monoclinic Li2 Se3 Sn2 [#12]
functional: ML-DFT (r2SCAN)
transverse speed of sound: 1.80 km/s

trigonal C2 Ca3 Ge1 Ni9 [#164]
functional: ML-DFT (r2SCAN)
ε″(633 nm): 15.3

orthorhombic Mn1 P4 Pr1 [#55]
functional: ML-DFT (r2SCAN)
remark: 4f moments left out
largest atomic magnetic moment: 2.22 μ_B

tetragonal Co4 Ni5 Ru1 [#123]
functional: ML-DFT (r2SCAN)
resistivity–mean free path product along the worst axis: 12.4 ×10⁻¹⁶ Ω m²

triclinic Al3 As8 Ga1 [#2]
functional: ML-r²SCAN shifted to the HSE06 gap
ideal solar cell efficiency for a 0.5 μm thick absorber with direct absorption only: 23.2 %

cubic Al1 Cd1 Cr7 Pd21 [#221]
functional: ML-DFT (r2SCAN)
net magnetization: 0.010 T

tetragonal Ti2N(110) on cubic LaMg2(111)
functional: ML-r²SCAN+rVV10
contact potential difference Φ(film) − Φ(substrate): 0.32 eV

tetragonal Cd1 S2 Zn1 [#122], T/K = 300
functional: ML-r²SCAN+rVV10
thermal-conductivity-weighted median phonon group velocity: 2.30 km/s

C10H16ClGeO4 [P21/m]
functional: ML-r²SCAN+rVV10 shifted to the HSE06 gap
energy at which direct absorption first reaches 1 per micrometre: 4.61 eV

triclinic As2 P16 Sn8 Sr11 [#2]
functional: ML-r²SCAN+rVV10
m*_DOS,h: 1.24 m0

Cr7AsSe8Br8O32 [C2/c]
functional: ML-r²SCAN+U
energy separation to the next valence band of the same spin: 0.007 eV

triclinic Au7 Ca4 La3 Mg1 Sn2 [#1]
functional: ML-DFT (r2SCAN)
mean sound velocity v_m: 1.82 km/s

trigonal Ba1 O4 Sn1 Sr2 [#152]
functional: ML-DFT (r2SCAN)
maximum effective transverse piezoelectric coefficient e_31,f: 0.45 C m⁻²

orthorhombic Au5 Hf6 Zn1 [#65]
functional: ML-DFT (r2SCAN)
plasmonic quality factor −ε_1/ε_2 at 633 nm: 0.30

YAgTeS [R-3m]
functional: ML-r²SCAN+rVV10
energy separation ΔE to the next valence band: 0.000 eV

tetragonal B4 Ru9 Sc1 [#140]
functional: ML-DFT (r2SCAN)
interband ε_2 at 3 eV: 20.2